## Li$_3$GeF$_7$ in Immm
ML-r2SCAN + spin-orbit coupling results
valence spin splitting coefficient α: 0.0000 eV Å

## PtY$_2$ScBi$_4$ in P2/m
ML-r2SCAN+rVV10 results
universal anisotropy index: 1.73

## ZrZn3Sb9 in R32
ML-r2SCAN results
unscreened plasma energy of free electrons: 2.46 eV

## Ba$_2$Sr$_3$H$_{10}$ in Pbca
ML-r2SCAN shifted to the HSE06 gap results
refractive index at 589 nm: 2.02

## RhPtCuIn in F$\bar{4}$3m
ML-r2SCAN results
absorption of a small sphere in water (700 to 1350 nm): 5.25 μm²/μm³

## Ga3Sn2O8 in P21/c, (100) surface
ML-r2SCAN+U results
tensile surface stress averaged over directions: 0.76 N/m

## BaV$_4$S$_8$ in P6$_3$/mmc
ML-r2SCAN results
largest spin moment within a sphere: 1.07 μB

## cubic SiC$_2$N$_4$ (111)/cubic Mg$_2$Ge (111)
ML-r2SCAN+rVV10 results
interface dipole: 0.26 eV

## KPrP$_2$S$_6$ in P2$_1$
ML-r2SCAN results
largest clamped film e31f: 0.170 C/m²

## LaRh2Ge2 in I4/mmm
ML-r2SCAN results
Poisson ratio: 0.265

## Ni$_3$Sb$_2$RhS$_6$ in Pm
ML-r2SCAN results
highest plasma frequency: 2.02 eV

## MgZr(BO3)2 in R-3
ML-r2SCAN results
strongest infrared line's intensity: 5470 km/mol

## Rh$_3$In$_2$Ga$_2$ in Immm
ML-r2SCAN results
reflectance (450 nm): 41.9 %

## C16H24Cl2As2O4 in P-1
ML-r2SCAN+rVV10 shifted to the HSE06 gap results
onset of direct absorption at 1 per μm: 4.97 eV

## Ru4H10Cl2MnN2 in C2/c
ML-HSE06 results
electronic polarisability: 27.2 Å³ per formula unit

## Ge6AuAs2 in P-62m
ML-r2SCAN results
Poisson ratio: 0.338